Estimated by a model fitted to DFT

## Pnma NiSi(001) on P63/mmc Pt2Si3(0001)
surrogate r2SCAN+rVV10 results
work of separation: 2.81 J/m²

## hexagonal LiPd (0001) deposited on columbite MgNb2O6 (010)
surrogate r2SCAN+rVV10 results
remark: this method failed a lab check: work of separation
work of separation: 1.71 J/m²

## Pnma Ir3Si4(100) on Fd-3m MgAl2O4(100)
surrogate r2SCAN+rVV10 results
remark: this method failed a lab check: work of separation
work of separation: 2.49 J/m²

## tetragonal TlInSe2 (100) deposited on tetragonal BaS3 (101)
surrogate r2SCAN+rVV10 results
work of separation: 0.52 J/m²

## fcc Au (111) deposited on orthorhombic Ag2SiO3 (011)
surrogate r2SCAN+rVV10 results
remark: this method failed a lab check: work of separation
work of separation: 1.44 J/m²

## cubic TiRu (110) deposited on orthorhombic LaOS (201)
surrogate r2SCAN+rVV10 results
remark: this method failed a lab check: work of separation
work of separation: 2.55 J/m²

## antiperovskite Ti3AlN (110) deposited on fcc Au (110)
surrogate r2SCAN+rVV10 results
work of separation: 5.05 J/m²

## fcc Rh (110) deposited on cubic Rb2S (111)
surrogate r2SCAN+rVV10 results
remark: this method failed a lab check: work of separation
work of separation: 0.87 J/m²

## I4/mmm MoSi2(001) on I4/mcm CuAl2(101)
surrogate r2SCAN+rVV10 results
work of separation: 2.46 J/m²

## rock-salt InTe (111) deposited on PbFCl-type BaHBr (001)
surrogate r2SCAN+rVV10 results
remark: this method failed a lab check: work of separation
work of separation: 0.23 J/m²

## Fm-3m Al(111) on Fm-3m LiF(100)
surrogate r2SCAN+rVV10 results
remark: this method failed a lab check: work of separation
work of separation: 0.25 J/m²

## C2/m NbTe2(10-1) on I4/mcm Ir3Si(001)
surrogate r2SCAN+rVV10 results
work of separation: 1.98 J/m²

## anti-ThCr2Si2-type Gd2BiO2 (103) deposited on B2 TiRe (110)
surrogate r2SCAN+rVV10 results
work of separation: 2.77 J/m²

## hexagonal Nb3Se4 (11-20) deposited on hexagonal Al5C3N (0001)
surrogate r2SCAN+rVV10 results
remark: this method failed a lab check: work of separation
work of separation: 0.44 J/m²

## rhombohedral Bi2Se3 (0001) deposited on P-AuBr (001)
surrogate r2SCAN+rVV10 results
work of separation: 0.19 J/m²

## P63mc InN(11-20) on I4/mmm Ba3In2O6(001)
surrogate r2SCAN+rVV10 results
work of separation: 1.9 J/m²

## pyrite-type PdAs2 (100) deposited on monoclinic CuAl (001)
surrogate r2SCAN+rVV10 results
work of separation: 1.9 J/m²

## hexagonal Ru (0001) deposited on cubic LaSn3 (111)
surrogate r2SCAN+rVV10 results
work of separation: 3.04 J/m²

## NaCl-type ThGe (100) deposited on fcc Ag (110)
surrogate r2SCAN+rVV10 results
work of separation: 1.98 J/m²

## C15 YNi2 (110) deposited on monoclinic ZnWO4 (010)
surrogate r2SCAN+rVV10 results
remark: this method failed a lab check: work of separation
work of separation: 1.87 J/m²

## Pnma TiB(101) on Pmn21 AgCu2PS4(010)
surrogate r2SCAN+rVV10 results
remark: this method failed a lab check: work of separation
work of separation: 3.31 J/m²

## cubic CoAl (110) deposited on cubic Rb3AuO (110)
surrogate r2SCAN+rVV10 results
remark: this method failed a lab check: work of separation
work of separation: 0.42 J/m²

## ζ-Fe2N-type V2C (111) with a Ce (111) overlayer
surrogate r2SCAN+rVV10 results
remark: this method has passed no lab check, and failed one on pairs that react
work of separation: 3.27 J/m²

## hcp Er (10-10) deposited on rhombohedral CaCN2 (01-12)
surrogate r2SCAN+rVV10 results
remark: this method failed a lab check: work of separation
work of separation: 1.28 J/m²

## tetragonal Fe2B (001) deposited on orthorhombic CaBr2 (010)
surrogate r2SCAN+rVV10 results
remark: this method failed a lab check: work of separation
work of separation: 0.67 J/m²

## rutile RuO2 (101) deposited on cubic RbCaF3 (100)
surrogate r2SCAN+rVV10 results
remark: this method failed a lab check: work of separation
work of separation: 0.98 J/m²

## cubic InSb (100) deposited on cubic AgBr (100)
surrogate r2SCAN+rVV10 results
work of separation: 0.6 J/m²

## fluorite-type PtIn2 (111) deposited on B2 PrMg (110)
surrogate r2SCAN+rVV10 results
work of separation: 2.03 J/m²

## C15 ScNi2 (100) deposited on rhombohedral Pt3Te4 (0001)
surrogate r2SCAN+rVV10 results
work of separation: 2.15 J/m²

## cementite-type Cr3C (011) deposited on C15 YPt2 (110)
surrogate r2SCAN+rVV10 results
work of separation: 4.16 J/m²

## Fm-3m Au(111) on Fd-3m ScNi2(111)
surrogate r2SCAN+rVV10 results
work of separation: 3.28 J/m²

## MgB-ended aluminium diboride-type MgB2 (10−14) with a Ta (110) overlayer
surrogate r2SCAN+rVV10 results
remark: this method has passed no lab check, and failed one on pairs that react
work of separation: 3.4 J/m²